formula & space group & case & functional & remark & result \\
\hline
CuZnVO4 & No. 20 & - & ML-PBEsol+U & without LO-TO splitting & highest Γ-point phonon frequency 877 cm^-1 \\
La8YIn7O24 & No. 2 & (20-3) face & ML-r²SCAN & - & specific surface energy 1.16 J m-2 \\